- amorphous La94Al6 oxynitride with 10% N: ML-r²SCAN+rVV10 (remark: a learned potential made the glass) formation energy -3.37 eV atom⁻¹
- bilayer of Ni2SbTe2: ML-r²SCAN+rVV10 (remark: this method failed a lab check) energy per unit area required to separate the layers 0.423 J m⁻²
- Cu4AgAl5 (P-3m1), (11-20) surface: ML-RPBE hydrogen adsorption energy calculated with the RPBE functional 0.05 eV
- CaTiO3(100) (orthorhombic perovskite structure) covered by Ir(111): ML-r²SCAN+rVV10 with HSE06 band edges Schottky barrier Φn 0.51 eV
- solid solution of sodium in ruthenium at a temperature of 750 K: ML-r2SCAN meta-GGA Gibbs energy of GB segregation -0.93 eV
- Tb0.8B0.2O1.5/GaN stack: ML-r²SCAN with hybrid band edges (remark: a learned potential made the glass; this method failed a lab check; 4f levels left out) conduction band discontinuity (Tb0.8B0.2O1.5 relative to GaN) 1.80 eV
- nickel(II) orthosilicate (No. 51), neutral oxygen vacancy, O-rich conditions: ML-r²SCAN+U E_form 5.49 eV
- CaTiO3(001) (orthorhombic perovskite structure) covered by Pb(001): ML-r²SCAN+rVV10 (remark: this method failed a lab check) reversible work per unit area to separate the interface into two free surfaces 0.45 J m⁻²
- Zr3TeO8 (Pca21): ML-r²SCAN+rVV10 G-modulus 57 GPa
- ordered Mg0.5Cd0.5Se0.5S0.5 (No. 156), chromium on the magnesium site: ML-r²SCAN+rVV10 with HSE06 band edges (remark: further charges may be stable) (0/−1) charge transition level above the VBM 2.26 eV
- Fe2YB3S3O6 (No. 2): ML-r2SCAN meta-GGA static dielectric constant 10.6
- Ni4B8Pd9Ru3 (No. 164): ML-r2SCAN meta-GGA E_form -0.23 eV atom⁻¹